# Predictions of a model fitted to DFT for materials that may not exist (not simulated directly)

## TaCu3 in Pmmn, (110) surface
ML-RPBE results
adsorption energy of atomic sulfur at the GGA-RPBE level: -2.3 eV